Estimated by a model fitted to DFT

Q: What does ML-predicted HSE06 give for F on the N site paired with interstitial Na in wurtzite GaN?
A: The binding energy when E_F lies at the valence band's top is -1 eV.

Q: What does ML-predicted HSE06 give for N on Si's site next to interstitial Na in 4H-SiC?
A: The binding energy of the neutral pair is 2.15 eV.

Q: What does ML-HSE06 give for an interstitial Ni atom and the V_Hf defect side by side in monoclinic HfO2?
A: The equilibrium binding energy at the host's own trapped hole's level is 0.98 eV.

Q: What does estimated HSE06 give for an interstitial Be atom paired with the N_Si substitutional defect at nearest-neighbour distance in diamond cubic Si?
A: The binding energy (attraction positive) for N_Si(0) + Be_i(+1) → N_Si–Be_i(+1) is 2.31 eV.

Task: estimate the estimated HSE06 result for substitutional Mg on the B site and one Cl atom in an interstitial position side by side in bulk hexagonal BN.
Answer: fixed-charge binding energy for Mg_B(-1) + Cl_i(+1) → Mg_B–Cl_i(0) 2.53 eV

Q: What does ML-predicted HSE06 give for Al on Zr's site next to Be on Zr's site in monoclinic ZrO2?
A: The binding energy of the -3 complex is 0.02 eV.

Task: estimate the estimated HSE06 result for the F_O substitutional defect adjacent to the Cu_i defect in quartz (SiO2) [P3221].
Answer: complex binding energy for total charge +2 -1.06 eV